crystal & method & remark & barrier height for electrons going from Si$_{0.4375}$Ge$_{0.4375}$Sn$_{0.125}$ to Ge [eV] \\
\hline
interface of Si$_{0.4375}$Ge$_{0.4375}$Sn$_{0.125}$ with Ge, pseudomorphic on Si(001) & ML-HSE06 + SOC & this method failed a lab check & 0.26 \\